Estimated by a model fitted to DFT

* α-Al2O3 (R-3c), H atom at an interstitial site beside Y replacing an Al atom: ML-HSE06 Fermi-level-dependent binding energy at the conduction band's bottom 0.45 eV
* silicon, one Pt atom in place of a host Si atom adjacent to one Cr atom in an interstitial position: ML-HSE06 binding energy with pair and constituents neutral 1.62 eV
* wurtzite GaN (P63mc), W at a site normally held by Ga directly beside one Zn atom in place of a host Ga atom: estimated HSE06 binding energy associated with W_Ga(+2) + Zn_Ga(-1) → W_Ga–Zn_Ga(+1) 1.04 eV
* diamond-cubic Ge (Fd-3m), interstitial Cu paired with a single Ni atom replacing Ge at nearest-neighbour distance: ML-estimated HSE06 fixed-charge binding energy (q = -1) 0.84 eV
* bixbyite In2O3, nitrogen atom at an interstitial site beside silver replacing an indium atom: surrogate HSE06 binding energy of the complex formed via Ag_In(-2) + N_i(+1) → Ag_In–N_i(-1) 1.53 eV
* molybdenite (MoS2) (P63/mmc), O_S substitutional defect in the first coordination shell of a single Cu atom replacing Mo: estimated HSE06 binding energy (Fermi level at the valence band's top) 0.26 eV
* monoclinic ZrO2 (P21/c), Na on Zr's site next to interstitial N: surrogate HSE06 charge-neutral pair binding energy 5.09 eV
* zinc-blende GaSb, one Re atom in place of a host Ga atom immediately neighbouring F occupying one Sb site: ML-predicted HSE06 pair binding energy at total charge 0 0.96 eV
* Hf0.5Zr0.5O2 in hafnia's polar orthorhombic form, with Hf and Zr in alternate (001) planes, empty Hf lattice site paired with a single Ba atom replacing Hf at nearest-neighbour distance: estimated HSE06 binding energy with the Fermi level at mid-gap -0.34 eV
* β-Ga2O3, complex of carbon in place of one gallium atom and hafnium at a gallium site: ML-HSE06 binding energy for E_F pinned at mid-gap 0.06 eV
* diamond, substitutional Sn on the C sublattice next to a Na atom at an interstitial site: ML-predicted HSE06 binding energy associated with Sn_C(0) + Na_i(+1) + 2 e⁻ → Sn_C–Na_i(-1) 0.46 eV
* monoclinic HfO2 (P21/c), interstitial N beside a B atom occupying a Hf site: estimated HSE06 defect-pair binding energy for B_Hf(-1) + N_i(+2) → B_Hf–N_i(+1) 2.75 eV
* rock-salt MgO, Ti_Mg-Li_i complex: surrogate HSE06 binding energy for Ti_Mg(+1) + Li_i(+1) → Ti_Mg–Li_i(+2) -0.38 eV
* 4H-SiC (P63mc), nearest-neighbour pair of F at an interstitial site and interstitial N: ML-estimated HSE06 E_B (neutral) 2.77 eV
* α-quartz SiO2, Hf on Si's site next to interstitial Be: ML-estimated HSE06 equilibrium binding energy at mid-gap 0.35 eV
* wurtzite AlN, C occupying one N site paired with one Mn atom in place of a host Al atom at nearest-neighbour distance: estimated HSE06 binding energy (positive if they attract) (C_N(-1) + Mn_Al(0) → C_N–Mn_Al(-1)) 0.71 eV
* InGaZnO4 (P2/m), Ta_Zn substitutional defect and a single Lu atom replacing In on neighbouring sites, an ordered alloy: ML-estimated HSE06 binding energy (positive if they attract) (Fermi level at mid-gap) 0.12 eV
* cubic Sc2O3, Hf on the Sc site next to a Li_i interstitial: ML-estimated HSE06 binding energy of the -1 complex 0.45 eV
* zinc-blende SiGe (F-43m), vacant Ge site beside Co at a Ge site, an ordered alloy: estimated HSE06 binding energy (positive if they attract) (between neutral defects) 0.68 eV
* anatase TiO2, silicon in place of one titanium atom paired with yttrium in place of one titanium atom: surrogate HSE06 binding energy (positive if they attract) (between neutral defects) 0.34 eV
* zinc-blende ZnSe (F-43m), one Sn atom in place of a host Zn atom as a nearest neighbour of Sn occupying one Zn site: estimated HSE06 pair binding energy (Sn_Zn(+2) + Sn_Zn(+2) → Sn_Zn–Sn_Zn(+4)) -1.29 eV
* zinc-blende GaP (F-43m), 1NN complex of one H atom in an interstitial position with a single Sb atom replacing Ga: estimated HSE06 binding energy associated with Sb_Ga(+2) + H_i(+1) → Sb_Ga–H_i(+3) -0.78 eV
* ZB GaAs, substitutional Re on the Ga sublattice beside In in place of one Ga atom: ML-HSE06 binding energy with the Fermi level at the conduction band's bottom 0.03 eV
* orthorhombic Si2N2O, O on N's site next to Te on N's site: surrogate HSE06 defect-pair binding energy for O_N(+1) + Te_N(+1) → O_N–Te_N(+2) -0.39 eV
* cubic BAs (F-43m), 1NN complex of Sr substituting for B with a single Re atom replacing B: ML-HSE06 binding energy for Re_B(+1) + Sr_B(0) → Re_B–Sr_B(+1) 0.9 eV